Estimated by a model fitted to DFT

* P-3m1 Ag2F(10-10) on I-4 ZnGa2Te4(001): estimated r²SCAN+rVV10 (remark: this method failed a lab check: work of separation) work of separation 1.29 J/m²
* P4/mmm TiAl(001) on Fm-3m NiSi2(110): estimated r²SCAN+rVV10 work of separation 4.07 J/m²
* P21/m TaSe3(001) on Fm-3m BaS(100): estimated r²SCAN+rVV10 (remark: this method failed a lab check: work of separation) work of separation 0.45 J/m²
* P63/mmc Ti2AlC(0001) on Pm-3m PrB6(111): estimated r²SCAN+rVV10 work of separation 3.95 J/m²
* I4/m Nb5Se4(110) on P4/mmm TaRu(110): estimated r²SCAN+rVV10 work of separation 2.41 J/m²
* P-6m2 WN(10-10) on F-43m TiNiSn(110): estimated r²SCAN+rVV10 (remark: this method failed a lab check: work of separation) work of separation 2.31 J/m²
* Pm-3n V3Ge(100) on P63/mmc GaSe(0001): estimated r²SCAN+rVV10 (remark: this method failed a lab check: work of separation) work of separation 1.29 J/m²
* I4/mmm NbGa3(101) on P21212 Pd7Se4(010): estimated r²SCAN+rVV10 work of separation 2.87 J/m²
* P63/mmc Ti3Al(10-10) on Cmcm ZrSi2(001): estimated r²SCAN+rVV10 work of separation 3.81 J/m²
* Pm-3m Sc3InN(100) on P-3m1 Sb2Te(0001): estimated r²SCAN+rVV10 work of separation 2.36 J/m²
* P-6m2 TaN(11-20) on R-3m PtCoO2(01-12): estimated r²SCAN+rVV10 work of separation 2.9 J/m²
* P6/mmm ZrB2(0001) on I4/mcm Ir3Si(101): estimated r²SCAN+rVV10 work of separation 6.37 J/m²